Estimates for ideal, clean interfaces

Fm-3m Ag(111)/Im-3m Ir<sub>3</sub>Ge<sub>7</sub>(110) stack; ML-r2SCAN+rVV10; interfacial work of separation: 1.9 J/m²
P4/mmm CoPt(100) on Fm-3m LiF(100); ML-r2SCAN+rVV10 (remark: this method failed a lab check: work of separation); interfacial work of separation: 0.8 J/m²
Ca(111) on TaN(10−10) (tungsten carbide structure); ML-r2SCAN+rVV10 (remark: this method has passed no lab check, and failed one on pairs that react); interfacial work of separation: 2.3 J/m²
P4/mmm MnIr(110)/P-3m1 CaMg<sub>2</sub>As<sub>2</sub>(0001) stack; ML-r2SCAN+rVV10 (remark: this method failed a lab check: work of separation); interfacial work of separation: 2 J/m²
Pnma P<sub>2</sub>O<sub>5</sub>(100)/Fm-3m BaTe(100) stack; ML-r2SCAN+rVV10; interfacial work of separation: 0.3 J/m²
Fm-3m BaF<sub>2</sub>(110)/F-43m TaRuSb(110) stack; ML-r2SCAN+rVV10; interfacial work of separation: 1.2 J/m²
Cmcm Hf<sub>3</sub>AlN(010)/P2<sub>1</sub>2<sub>1</sub>2<sub>1</sub> As<sub>2</sub>O<sub>5</sub>(101) stack; ML-r2SCAN+rVV10 (remark: this method failed a lab check: work of separation); interfacial work of separation: 6.5 J/m²
P6<sub>3</sub>/mmc Co(0001)/I4/mmm Ba<sub>3</sub>In<sub>2</sub>O<sub>6</sub>(001) stack; ML-r2SCAN+rVV10 (remark: this method failed a lab check: work of separation); interfacial work of separation: 0.9 J/m²
P6<sub>3</sub>/mmc Nb<sub>2</sub>AlC(10-10)/P4<sub>2</sub>/nmc HfO<sub>2</sub>(101) stack; ML-r2SCAN+rVV10 (remark: this method failed a lab check: work of separation); interfacial work of separation: 1.3 J/m²
Fm-3m Ag(111)/Fm-3m Xe(100) stack; ML-r2SCAN+rVV10 (remark: this method failed a lab check: work of separation); interfacial work of separation: 0.2 J/m²
C2/m Al<sub>2</sub>O<sub>3</sub>(100)/P4/nmm BaHCl(001) stack; ML-r2SCAN+rVV10; interfacial work of separation: 0.3 J/m²
Fm-3m YH2(111) on Pm-3n Nb3Sn(111); ML-r2SCAN+rVV10; interfacial work of separation: 2.2 J/m²
P2<sub>1</sub>3 CoSi(100)/P-3m1 Hf<sub>2</sub>N<sub>2</sub>S(0001) stack; ML-r2SCAN+rVV10 (remark: this method failed a lab check: work of separation); interfacial work of separation: 2 J/m²
Fm-3m HfC(100)/Pm-3m BaMoO<sub>3</sub>(100) stack; ML-r2SCAN+rVV10; interfacial work of separation: 1.9 J/m²
Pm-3m LiTl(110) on R-3m RbDyO2(10-14); ML-r2SCAN+rVV10 (remark: this method failed a lab check: work of separation); interfacial work of separation: 0.8 J/m²
P3<sub>1</sub>21 BiPO<sub>4</sub>(10-10)/I4<sub>1</sub>/amd CaCrO<sub>4</sub>(100) stack; ML-r2SCAN+rVV10; interfacial work of separation: 0.9 J/m²
Pm-3m HoRh(111)/Pm-3m Pd<sub>3</sub>Sn(111) stack; ML-r2SCAN+rVV10; interfacial work of separation: 3 J/m²
Ia-3 Y<sub>2</sub>O<sub>3</sub>(110)/P2/c Lu<sub>2</sub>WO<sub>6</sub>(001) stack; ML-r2SCAN+rVV10; interfacial work of separation: 2.7 J/m²
Pnnm CuSe2(001) on Fm-3m HfO2(110); ML-r2SCAN+rVV10 (remark: this method failed a lab check: work of separation); interfacial work of separation: 0.6 J/m²
Ir(001) on top of MoB<sub>2</sub>(01−12); ML-r2SCAN+rVV10 (remark: this method has passed no lab check, and failed one on pairs that react); interfacial work of separation: 5 J/m²
P63/mmc Nb4AlC3(0001) on R-3m LiRhO2(0001); ML-r2SCAN+rVV10 (remark: this method failed a lab check: work of separation); interfacial work of separation: 1.9 J/m²
Y(0001) on top of PtSi(111); ML-r2SCAN+rVV10 (remark: this method has passed no lab check, and failed one on pairs that react); interfacial work of separation: 3.7 J/m²
Sn(100) on top of V<sub>2</sub>O<sub>5</sub>(001); ML-r2SCAN+rVV10 (remark: this method failed a lab check: a work of adhesion's change between two substrates); interfacial work of separation: 0.7 J/m²
R-3m RbDyS<sub>2</sub>(0001)/Cmc2<sub>1</sub> K<sub>2</sub>S<sub>3</sub>(110) stack; ML-r2SCAN+rVV10; interfacial work of separation: 0.5 J/m²
P-3m1 Ag<sub>2</sub>F(10-10)/Pm-3m LaPd<sub>3</sub>(100) stack; ML-r2SCAN+rVV10; interfacial work of separation: 2.7 J/m²
Fe(110) on top of LaScO<sub>3</sub>(010); ML-r2SCAN+rVV10 (remark: this method failed a lab check: a work of adhesion's change between two substrates); interfacial work of separation: 1.7 J/m²
Im-3m Na(110)/P-3m1 Ge<sub>2</sub>Sb<sub>2</sub>Te<sub>5</sub>(0001) stack; ML-r2SCAN+rVV10 (remark: this method failed a lab check: work of separation); interfacial work of separation: 0.9 J/m²
P6<sub>3</sub>/mmc Ti<sub>3</sub>SiC<sub>2</sub>(10-12)/Im-3m Mo(110) stack; ML-r2SCAN+rVV10; interfacial work of separation: 4.6 J/m²
Fm-3m Pt(100)/Pnma Sr<sub>3</sub>SiO(010) stack; ML-r2SCAN+rVV10 (remark: this method failed a lab check: work of separation); interfacial work of separation: 2.3 J/m²
P6<sub>3</sub>/mcm Sc<sub>5</sub>Si<sub>3</sub>(0001)/P6<sub>3</sub>/mmc NiSb(10-10) stack; ML-r2SCAN+rVV10; interfacial work of separation: 2.3 J/m²
Fm-3m LiBr(100)/R-3m KBiS<sub>2</sub>(11-20) stack; ML-r2SCAN+rVV10; interfacial work of separation: 0.3 J/m²
I4<sub>1</sub>/amd WB(001)/Fm-3m ScN(100) stack; ML-r2SCAN+rVV10 (remark: this method failed a lab check: work of separation); interfacial work of separation: 3.3 J/m²